Learned estimates of DFT results for possibly hypothetical materials.

We ran ML-HSE on the (12-32) surface of PbGe3Se4 (space group R3m) (from the bulk band edges) and found that its ionization energy is 4.66 eV.

When Ni12Ga2InV2Lu (space group Pmm2) is calculated with ML-r²SCAN, the estimated electronic band gap is 0.00 eV.